Estimated by a model fitted to DFT

## titanium(IV) oxide (space group No. 136), interstitial nickel (Ni_i) diffusion, rutile, charge state +3
surrogate r2SCAN results
migration barrier: 0.79 eV

## SiC (space group P63mc), Ca migration by the interstitial mechanism, 4H, charge +2
surrogate r2SCAN results
migration barrier: 2.44 eV

## zinc telluride (space group No. 216), interstitial tungsten (W_i) diffusion, zinc-blende, charge state +2
estimated r2SCAN results
migration barrier: 0.81 eV

## Ge (space group Fd-3m), Mn migration by the vacancy mechanism, diamond-cubic, on Ge's site, paired with a vacancy of Ge, charge -2
ML-estimated r2SCAN results
migration barrier: 1.01 eV